Estimates for ideal, clean interfaces

formula & method & remark & result \\
\hline
Fm$\bar{3}$m Th(111)/Pnma LaYO$_{3}$(100) & ML-predicted r2SCAN+rVV10 & this method failed a lab check: work of separation & separation work 1.52 J m-2 \\
P6$_{3}$mc ZnO(11$\bar{2}$0)/F$\bar{4}$3m CuCl(110) & ML-predicted r2SCAN+rVV10 & - & separation work 0.59 J m-2 \\
Fm-3m LiI(100) on P213 FeSi(100) & ML-predicted r2SCAN+rVV10 & - & separation work 0.93 J m-2 \\
Pm$\bar{3}$m RuAl(111)/Fm$\bar{3}$m SrF$_{2}$(111) & ML-predicted r2SCAN+rVV10 & this method failed a lab check: work of separation & separation work 1.07 J m-2 \\
Os(0001) on C(001) (diamond structure) & ML-predicted r2SCAN+rVV10 & this method failed its lab check & ideal work of separation (W$_{sep}$) 5.03 J m-2 \\
P-6m2 TaN(10-11) on Fm-3m CdF2(111) & ML-predicted r2SCAN+rVV10 & this method failed a lab check: work of separation & separation work 2.58 J m-2 \\
Fm$\bar{3}$m Au(100)/Pm$\bar{3}$m LaSn$_{3}$(100) & ML-predicted r2SCAN+rVV10 & - & separation work 2.29 J m-2 \\
P2$_{1}$/m MoTe$_{2}$(001)/C2/c Nb$_{2}$O$_{5}$(001) & ML-predicted r2SCAN+rVV10 & this method failed a lab check: work of separation & separation work 0.29 J m-2 \\
Fm$\bar{3}$m TaN(100)/R$\bar{3}$m NaLuS$_{2}$(10$\bar{1}$4) & ML-predicted r2SCAN+rVV10 & this method failed a lab check: work of separation & separation work 0.92 J m-2 \\
F-43m GaP(110) on C2/c BiO2(100) & ML-predicted r2SCAN+rVV10 & - & separation work 0.41 J m-2 \\
P4/mmm FePt(001)/Pm$\bar{3}$m PdCu$_{3}$(111) & ML-predicted r2SCAN+rVV10 & - & separation work 3.57 J m-2 \\
Pm$\bar{3}$m TiIr$_{3}$(100)/P4/mmm PdHg(110) & ML-predicted r2SCAN+rVV10 & - & separation work 3.38 J m-2 \\
R$\bar{3}$m RbNdSe$_{2}$(0001)/F$\bar{4}$3m AlSb(111)A & ML-predicted r2SCAN+rVV10 & - & separation work 0.37 J m-2 \\
P4/mmm MnPt(110)/F$\bar{4}$3m Li$_{2}$AgSb(110) & ML-predicted r2SCAN+rVV10 & this method failed a lab check: work of separation & separation work 2.2 J m-2 \\
I4$_{1}$/amd Mo$_{2}$N(001)/I4$_{1}$/amd ThCl$_{4}$(001) & ML-predicted r2SCAN+rVV10 & this method failed a lab check: work of separation & separation work 1 J m-2 \\
CuPd(110)/C40-structured TaSi$_{2}$(0001) interface & ML-predicted r2SCAN+rVV10 & this method has passed no lab check, and failed one on pairs that react & ideal work of separation (W$_{sep}$) 4.04 J m-2 \\